Estimates, from a fitted model

compound | ML-estimated volume per atom [Å³]
Cu3Pt4Rh6SeS15 is 16.89
ZnZr₂AgF₁₁ is 14.46
K3ScCo2As4O15 is 14.60
Cs4Sn2Cu7 is 28.8
SrK₂O₂ is 19.94
CoMgAsO₄ is 11.81
Ca2YTaO6 is 13.06
Cu₃TeSe₆ is 22.3